Mn2Be6Zn3In12Sn15 (I4/mmm)
functional: ML-r²SCAN
predicted E_g (with SOC): 0.00 eV